Approximate values from a learned model for possibly hypothetical materials (not calculations).

| Compound | Symmetry | Method | A^U |
|---|---|---|---|
| LiGa(NO₄)(OH) | P-1 | ML-r²SCAN+U | 1.49 |
| CaLa₃Ge₈Ru₂Pt₆ | P-4m2 | ML-r2SCAN | 0.110 |
| Sr₂PtZn₃Ge₄ (strontium platinum zinc germanide) | P4/nmm | ML-r2SCAN | 0.141 |
| Sr₃Y₃Al₇In₇Si₈ | R3m | ML-r2SCAN | 0.282 |
| Sr5TeS4 | C2/m | ML-r²SCAN+rVV10 | 0.52 |
| Cs2SnF6 | P-3m1 | ML-r2SCAN | 0.38 |
| Ba4Mg3H14 | P-62m | ML-r2SCAN | 0.179 |
| Co₃P (tricobalt phosphide) | I-42m | ML-r2SCAN | 0.281 |
| In₁₂Au₄CN₃ | P-1 | ML-r2SCAN | 0.42 |
| Ca₃Ti₃Ge₂Si | P-62m | ML-r2SCAN | 0.37 |
| Bi3InO6 | P21/m | ML-r²SCAN+rVV10 | 1.63 |
| CaPtSb (calcium platinum antimonide) | Pnma | ML-r2SCAN | 0.242 |
| NbAuAl2 | P4/mmm | ML-r2SCAN | 0.180 |
| CaY₂HfAs₃P | P4/mmm | ML-r2SCAN | 0.50 |
| ordered Pt₂Ga₂.₅Al₀.₅ | C2/m | ML-r2SCAN | 1.35 |
| Sc-Ga-Bi compound Sc₂GaBi | P3m1 | ML-r2SCAN | 0.53 |
| Mg-Ni compound MgNi₅ | F-43m | ML-r2SCAN | 0.130 |
| Sb₃SrSe₂ | Immm | ML-r2SCAN | 2.74 |
| Hf₂InBiAs₄ (hafnium indium bismuth arsenide) | Cmmm | ML-r²SCAN+rVV10 | 1.33 |
| Sr6Lu2OH | Fm-3m | ML-r2SCAN | 0.63 |
| Yb-Ce-Ti-Pt compound Yb₃Ce₉Ti₃Pt | P-6m2 | ML-r2SCAN | 0.124 |
| La-Cu-Al-Sn compound La₃CuAl₃Sn₂ | P-62m | ML-r2SCAN | 1.79 |
| CaIn₂O₄ (calcium indate) | Fd-3m | ML-r2SCAN | 1.30 |
| Al₉P₄Pt₃ | Pbca | ML-r2SCAN | 0.236 |